{"compound": "Fe–Al–Bi–P glass (71 at.% Fe, 7 at.% Al, 5 at.% Bi and 17 at.% P)", "method": "ML-r2SCAN", "remark": "a learned potential made the glass; the modulus is about 15% above a fully relaxed glass's", "elastic modulus (E) [GPa]": 126}
{"compound": "Ta–Co–B glass (44 at.% Ta, 40 at.% Co and 16 at.% B)", "method": "ML-r2SCAN", "remark": "a learned potential made the glass; the modulus is about 15% above a fully relaxed glass's", "elastic modulus (E) [GPa]": 188}
{"compound": "tantalum boron oxide glass (B/(Ta+B) = 0.18)", "method": "ML-r2SCAN+rVV10", "remark": "a learned potential made the glass", "elastic modulus (E) [GPa]": 85}
{"compound": "amorphous Zr72Sr20Hf8 oxide", "method": "ML-r2SCAN+rVV10", "remark": "a learned potential made the glass", "elastic modulus (E) [GPa]": 115}
{"compound": "amorphous Sn68B32 oxide", "method": "ML-r2SCAN+rVV10", "remark": "a learned potential made the glass", "elastic modulus (E) [GPa]": 105}
{"compound": "Ti–Ge–Te glass (23 at.% Ti, 43 at.% Ge and 34 at.% Te)", "method": "ML-r2SCAN+rVV10", "remark": "a learned potential made the glass", "elastic modulus (E) [GPa]": 47.4}
{"compound": "Zn–Ge–P glass (4 at.% Zn, 38 at.% Ge and 58 at.% P)", "method": "ML-r2SCAN+rVV10", "remark": "a learned potential made the glass", "elastic modulus (E) [GPa]": 64}
{"compound": "Hf-Zr-Al-O-N glass (cation ratio Hf:Zr:Al = 59:22:19, N/(N+O) = 0.1)", "method": "ML-r2SCAN+rVV10", "remark": "a learned potential made the glass", "elastic modulus (E) [GPa]": 153}
{"compound": "Si–Te–Se–S glass (13 at.% Si, 27 at.% Te, 25 at.% Se and 35 at.% S)", "method": "ML-r2SCAN+rVV10", "remark": "a learned potential made the glass", "elastic modulus (E) [GPa]": 14.4}
{"compound": "Si-Ba-Ge-O-N glass (cation ratio Si:Ba:Ge = 74:18:8, N/(N+O) = 0.5)", "method": "ML-r2SCAN+rVV10", "remark": "a learned potential made the glass", "elastic modulus (E) [GPa]": 105}
{"compound": "Ni–Si glass (78 at.% Ni and 22 at.% Si, 2.180 g/cm3)", "method": "ML-r2SCAN+rVV10", "remark": "a learned potential made the glass", "elastic modulus (E) [GPa]": 142}
{"compound": "Zn-In-Ga-O glass (cation ratio Zn:In:Ga = 48:41:11)", "method": "ML-r2SCAN+rVV10", "remark": "a learned potential made the glass", "elastic modulus (E) [GPa]": 101}
{"compound": "Ga–Si–Se glass (17 at.% Ga, 29 at.% Si and 54 at.% Se)", "method": "ML-r2SCAN+rVV10", "remark": "a learned potential made the glass", "elastic modulus (E) [GPa]": 31.0}
{"compound": "amorphous S34Zn35W20In11 oxide", "method": "ML-r2SCAN+rVV10", "remark": "a learned potential made the glass", "elastic modulus (E) [GPa]": 48.1}
{"compound": "AlGeTiOx glass (Al:Ge:Ti = 61:29:10)", "method": "ML-r2SCAN+rVV10", "remark": "a learned potential made the glass", "elastic modulus (E) [GPa]": 126}
{"compound": "amorphous Ga20Se80", "method": "ML-r2SCAN+rVV10", "remark": "a learned potential made the glass", "elastic modulus (E) [GPa]": 18.4}
{"compound": "Ni–Ti–Hf–B glass (45 at.% Ni, 14 at.% Ti, 12 at.% Hf and 29 at.% B)", "method": "ML-r2SCAN", "remark": "a learned potential made the glass; the modulus is about 15% above a fully relaxed glass's", "elastic modulus (E) [GPa]": 166}
{"compound": "Al-B-Si-O-N glass (cation ratio Al:B:Si = 44:34:22, N/(N+O) = 0.36)", "method": "ML-r2SCAN+rVV10", "remark": "a learned potential made the glass", "elastic modulus (E) [GPa]": 134}
{"compound": "amorphous Si73Y20B7 oxynitride with 18% N", "method": "ML-r2SCAN+rVV10", "remark": "a learned potential made the glass", "elastic modulus (E) [GPa]": 92}
{"compound": "CaAlOx glass (Ca:Al = 52:48)", "method": "ML-r2SCAN+rVV10", "remark": "a learned potential made the glass", "elastic modulus (E) [GPa]": 89}
{"compound": "GaSiYOx glass (Ga:Si:Y = 57:26:17)", "method": "ML-r2SCAN+rVV10", "remark": "a learned potential made the glass", "elastic modulus (E) [GPa]": 95}
{"compound": "Nb–B–C glass (23 at.% Nb, 7 at.% B and 70 at.% C)", "method": "ML-r2SCAN", "remark": "a learned potential made the glass; the modulus is about 15% above a fully relaxed glass's", "elastic modulus (E) [GPa]": 189}
{"compound": "niobium tantalum zirconium silicon oxide glass (Ta/(Nb+Ta+Zr+Si) = 0.13, Zr/(Nb+Ta+Zr+Si) = 0.05, Si/(Nb+Ta+Zr+Si) = 0.02)", "method": "ML-r2SCAN+rVV10", "remark": "a learned potential made the glass", "elastic modulus (E) [GPa]": 70}
{"compound": "Ge–Se–S glass (16 at.% Ge, 60 at.% Se and 24 at.% S)", "method": "ML-r2SCAN+rVV10", "remark": "a learned potential made the glass", "elastic modulus (E) [GPa]": 11.6}